Properties predicted by machine learning for materials that may not exist (not calculations)

- Lu4Ga7 (space group C2221): ML-r²SCAN A$_U$ 0.187
- monoclinic Ge$_3$NiY$_3$ (space group C2/m): ML-r²SCAN A$_U$ 0.140